Surrogate-model predictions

Compound  Functional  Remark  Interfacial work of separation [J m⁻²]
cubic NdZn (111) with a hexagonal Ti (0001) overlayer  estimated r2SCAN+rVV10  -  3.03
tetragonal MgF2 (110) with a cubic HoTl (110) overlayer  estimated r2SCAN+rVV10  this method failed a lab check: work of separation  0.88
P6322 Ni3N(10-11) on P-6m2 LiPd(0001)  estimated r2SCAN+rVV10  -  3.03
cubic Cr (100) with a tetragonal CoSn2 (101) overlayer  estimated r2SCAN+rVV10  -  2.5
hexagonal Ti3Al (0001) with a hexagonal TaSi2 (0001) overlayer  estimated r2SCAN+rVV10  -  4.96
rhombohedral KNdTe2 (10-14) with a cubic Li (110) overlayer  estimated r2SCAN+rVV10  this method failed a lab check: work of separation  0.7
cubic TiIr3 (111) with a hexagonal Sr (0001) overlayer  estimated r2SCAN+rVV10  -  2.64
Pm-3m PrHg(111) on P63/mmc BaNiO3(10-10)  estimated r2SCAN+rVV10  this method failed a lab check: work of separation  3.46
tetragonal K2MgH4 (001) with a cubic Pt (100) overlayer  estimated r2SCAN+rVV10  this method failed a lab check: work of separation  1.55
Pm-3m VIr3(100) on I4/mmm Tb2O2Te(102)  estimated r2SCAN+rVV10  this method failed a lab check: work of separation  2.17
cubic Nb (110) with an orthorhombic CuTe (001) overlayer  estimated r2SCAN+rVV10  -  2.11
Pm-3m YPt3(100) on Pm-3m BaSnO3(110)  estimated r2SCAN+rVV10  this method failed a lab check: work of separation  1.99